Estimates, from a fitted model

Columns: ML-estimated lattice part of the thermal conductivity [W/mK]; ML-estimated formation enthalpy [eV per atom]
In2Mg3K3Sb5 = 1.17, -0.49
LaPS = 3.71, -1.8
Sr2YbSb2 = 1.55, -1.2
MgAsIr = 3.46, -0.52
LuNi0.68Co0.32Sb = 3.88, -0.8
SiSbS3 = 2.00, -0.55
Eu0.092Ba0.828Fe4Sb12.04 = 1.78, -0.21
Bi6Al2Sr5 = 0.82, -0.79
CoTaGe [F-43m, No. 216] = 14.7, -0.46
Ce0.0085La0.1615Co4Sb11.64 = 5.9, -0.18
Bi0.78Sb1.22Te3 = 1.09, -0.13
FeSi0.92Ge0.08 = 10.1, -0.38
AgCs2As [Cmcm, No. 63] = 0.59, -0.45
La2Mn3Ga4 = 4.09, -0.46
Mn2TiS6 = 3.32, -1.0
RhAgHo = 3.48, -0.55
Sb4PbS7 = 0.87, -0.32
TlLaSiTe4 = 0.55, -0.8
AgErAs2 [P4/nmm, No. 129] = 2.57, -0.78
Cr2GeTe4 [R-3m, No. 166] = 1.35, -0.32
Sr2Mg3ZnSb4 = 2.37, -0.77
P3Ru = 25.7, -0.58
Ba5Zn2Ge6 [Pbam] = 1.22, -0.60
InNiNb [F-43m, No. 216] = 7.9, -0.24
Ce0.8827La0.0273Fe4Sb11.97 = 1.54, -0.23
Nb0.8Rh0.25Co0.75Sb = 3.63, -0.41
BiYbNa = 1.53, -0.78
ErBPd4 = 3.38, -0.71
PbC = 32.5, 0.9
Sm3ZrGa5 = 4.80, -0.72
Nb0.85Co0.9Ni0.1Sb [F-43m, No. 216] = 3.43, -0.35
BaCo4Sb2 = 2.26, -0.30